{"compound": "In0.125Ga0.875As0.1875Sb0.8125/In0.875Al0.125As on GaSb(001)", "method": "ML-HSE06 + spin-orbit coupling", "remark": "this method failed a lab check", "valence band offset (In0.125Ga0.875As0.1875Sb0.8125 relative to In0.875Al0.125As) [eV]": 0.55}
{"compound": "P6/mmm LaCu2(0001) on Cmcm GdVO4(001)", "method": "ML-r²SCAN+rVV10 with HSE06 band edges", "remark": "this method failed a lab check; 4f levels left out", "electron injection barrier [eV]": 0.52}
{"compound": "MgTe(11-20)/MgI2(01-11) heterojunction", "method": "ML-r²SCAN+rVV10 with HSE06 band edges", "valence band offset (MgTe relative to MgI2) [eV]": 0.66}
{"compound": "TaFe12Si4Sb4", "space_group": "R-3", "method": "ML-r²SCAN+rVV10", "bulk elastic modulus [GPa]": 110}